Estimates for ideal, clean interfaces

We ran ML-predicted r²SCAN+rVV10 on the Cu(111)–SrSnO3(001) (orthorhombic perovskite structure) interface (remark: this method failed a lab check: a work of adhesion's change between two substrates) and found that its work of separation W_sep is 1.59 J m⁻². We ran ML-predicted r²SCAN+rVV10 on W5Si3(110)/PtCoO2(0001) and found that its work of separation W_sep is 6.53 J m⁻². We ran ML-predicted r²SCAN+rVV10 on CoAl(110)/IrO2(100) and found that its work of separation W_sep is 3.55 J m⁻². When Cu2ZnSiTe4(103)/WSe2(0001) is calculated with ML-predicted r²SCAN+rVV10, the work of separation W_sep is 0.24 J m⁻². When fcc Co(100)/Ti2Se(100) is calculated with ML-predicted r²SCAN+rVV10, the work of separation W_sep is 4.16 J m⁻². When P63/mmc Er(0001) on R-3m RbLuS2(0001) is calculated with ML-predicted r²SCAN+rVV10 (remark: this method failed a lab check: work of separation), the work of separation W_sep is 0.27 J m⁻². We ran ML-predicted r²SCAN+rVV10 on P63/mmc Ti(10-10) on Pm-3m SrTiO3(110) (remark: this method failed a lab check: work of separation) and found that its work of separation W_sep is 2.83 J m⁻². We ran ML-predicted r²SCAN+rVV10 on the La(001)–TiO2(100) (rutile structure) interface (remark: this method failed a lab check: a work of adhesion's change between two substrates) and found that its work of separation W_sep is 1.89 J m⁻².